Please note that all values here are machine-learned estimates of the indicated method's results, not actual calculations or measurements. Some random noise has been added.

In the ML-estimated HSE06 hybrid DFT description of a defect pair of interstitial Ti and a Mn dopant on a B site (Tiᵢ–Mn_B) in c-BN, the binding energy (positive if they attract) (between neutral defects) is about 1.45 eV.
For hafnium replacing zinc paired with the zinc vacancy in ZnSe, the E_bind (positive if bound) for neutral defects at the ML-estimated HSE06 hybrid DFT level of theory is 2.98 eV.
Going by ML-estimated r2SCAN meta-GGA, the bulk-to-interface segregation energy for the N_i defect in the interfacial region of Cr$_3$Ga (relaxed from COD 1524415)/Si(001) (remark: an idealized interface) should be -1.43 eV.
Method: ML-estimated HSE06 hybrid DFT; property: binding energy of the complex (positive means attraction) for neutral defects; structure: Ge on Mo's site next to Te on S's site in 2H-MoS2 (P63/mmc); value: about 0.1 eV.
Estimated complex binding energy for neutral defects (> 0 is attractive) for Ni_i-P_As in CuAu-I ordered InGaAs2 (long-range-ordered alloy) (ML-estimated HSE06 hybrid DFT): 0.02 eV.
According to ML-estimated r2SCAN meta-GGA, the dopant segregation energy for a single Li interstitial sitting between the Os film and the Si(001) surface (remark: an idealized interface) equals -1.4 eV.
Evaluating the binding energy E_b for neutral defects (energy cost of separating the pair) for Be_Hf-Pt_i in HfSiO4 (I4_1/amd) with ML-estimated HSE06 hybrid DFT gives 8.8 eV.
With ML-estimated HSE06 hybrid DFT, the binding energy E_b for neutral pair from neutral constituents (isolated defects minus complex) for a complex of gallium incorporated on the indium sublattice and interstitial cobalt in zincblende indium phosphide (F4̄3m, No. 216) is about 0.86 eV.
Q: What is the ML-estimated r2SCAN meta-GGA minimum segregation energy (interface minus semiconductor interior, at the most favourable site) for the Ru/Ge(001) heterointerface hosting Sb substituting for Ge (remark: an idealized interface)? A: -1.3 eV.
The ML-estimated r2SCAN meta-GGA functional places the interface segregation energy for the Co_i defect at the buried interface of TaC-covered Ge(110) (remark: an idealized interface) at -2.7 eV.
